Machine-learning estimates (not calculations).

Calculations on ScAlGePt (#216) with ML-DFT (r2SCAN) yield an interband part of Im ε(ω) at a photon energy of 0.5 eV of 36.3. Calculations on TaZnAg7BPt2 (Pm) with ML-DFT (r2SCAN) yield an interband part of Im ε(ω) at a photon energy of 0.5 eV of 68. Calculations on MgGaMnSn (#47) with ML-DFT (r2SCAN) yield an interband part of Im ε(ω) at a photon energy of 0.5 eV of 71. Calculations on Sc6In7Pd3Au8 (#1) with ML-DFT (r2SCAN) yield an interband part of Im ε(ω) at a photon energy of 0.5 eV of 54.